Surrogate-model predictions

When the trigonal Ho2O2Se(0001)/rhombohedral RbHoSe2(0001) interface is calculated with estimated r2SCAN+rVV10, the ideal work of separation is 0.18 J m-2.

When Imm2 Cu2SnTe3(010) on P-3m1 Ag2F(01-11) is calculated with estimated r2SCAN+rVV10, the ideal work of separation is 0.77 J m-2.

When the cubic Co2MnSi(111)/orthorhombic Cu3Sn(001) interface is calculated with estimated r2SCAN+rVV10, the ideal work of separation is 3.2 J m-2.

When the TiSi2(010) (Cmcm)/rock-salt LaBi(100) interface is calculated with estimated r2SCAN+rVV10, the ideal work of separation is 1.44 J m-2.

We ran estimated r2SCAN+rVV10 on the rock-salt GdSb(100)/cubic SrS(100) interface (remark: this method failed a lab check: work of separation) and found that its ideal work of separation is 1.27 J m-2.

When the hexagonal Sc5Ge3(0001)/trigonal SrMg2Sb2(0001) interface is calculated with estimated r2SCAN+rVV10 (remark: this method failed a lab check: work of separation), the ideal work of separation is 2.06 J m-2.

When the orthorhombic HfSi(110)/scheelite-type CaZnF4(001) interface is calculated with estimated r2SCAN+rVV10 (remark: this method failed a lab check: work of separation), the ideal work of separation is 1.28 J m-2.

When the cubic Cu3Au(111)/orthorhombic BaI2(001) interface is calculated with estimated r2SCAN+rVV10 (remark: this method failed a lab check: work of separation), the ideal work of separation is 0.65 J m-2.

We ran estimated r2SCAN+rVV10 on P4/mmm FePt(100) on Ibam Ba2ZnSb2(010) (remark: this method failed a lab check: work of separation) and found that its ideal work of separation is 1.6 J m-2.

We ran estimated r2SCAN+rVV10 on the orthorhombic NbB(010)/tetragonal ZnP2(001) interface (remark: this method failed a lab check: work of separation) and found that its ideal work of separation is 2.53 J m-2.

We ran estimated r2SCAN+rVV10 on the orthorhombic ScSi(010)/rhombohedral RbNdSe2(10-11) interface (remark: this method failed a lab check: work of separation) and found that its ideal work of separation is 0.68 J m-2.

We ran estimated r2SCAN+rVV10 on the tetragonal PbF4(001)/trigonal SnS2(0001) interface and found that its ideal work of separation is 0.2 J m-2.

When the fcc Au(100)/fcc Rh(111) interface is calculated with estimated r2SCAN+rVV10, the ideal work of separation is 3.18 J m-2.

When the interface between Na(110) and N-terminated tungsten carbide-type TaN(10−12) is calculated with estimated r2SCAN+rVV10 (remark: this method has passed no lab check, and failed one on pairs that react), the ideal work of separation is 1.36 J m-2.

We ran estimated r2SCAN+rVV10 on the D022 NbGa3(101)/trigonal Ta2C(10-10) interface and found that its ideal work of separation is 4.68 J m-2.

When Pm-3m MgAu(111) on P63/mmc Ti2InN(0001) is calculated with estimated r2SCAN+rVV10, the ideal work of separation is 3.3 J m-2.

When the cubic ZrRu(110)/fcc Co(100) interface is calculated with estimated r2SCAN+rVV10, the ideal work of separation is 4.16 J m-2.

We ran estimated r2SCAN+rVV10 on the trigonal PtSe2(0001)/orthorhombic Ag2SO4(001) interface (remark: this method failed a lab check: work of separation) and found that its ideal work of separation is 0.42 J m-2.

We ran estimated r2SCAN+rVV10 on Os(0001) on MgTiO3(10−14) (ilmenite structure) (remark: this method failed a lab check: a work of adhesion's change between two substrates) and found that its ideal work of separation is 1.39 J m-2.

When the monoclinic Nb6C5(110)/cubic InP(110) interface is calculated with estimated r2SCAN+rVV10 (remark: this method failed a lab check: work of separation), the ideal work of separation is 1.96 J m-2.

When the PbFCl-type NdOCl(001)/rock-salt MgO(100) interface is calculated with estimated r2SCAN+rVV10, the ideal work of separation is 0.36 J m-2.

We ran estimated r2SCAN+rVV10 on the interface between Ir(001) and BaO-terminated BaSnO3(001) (remark: this method failed a lab check: a work of adhesion's change between two substrates) and found that its ideal work of separation is 1.02 J m-2.

When the bcc W(110)/tetragonal ZrSiSe(001) interface is calculated with estimated r2SCAN+rVV10, the ideal work of separation is 1.81 J m-2.

When the rhombohedral Ni3Se2(11-20)/orthorhombic Zr2Se(110) interface is calculated with estimated r2SCAN+rVV10, the ideal work of separation is 3.49 J m-2.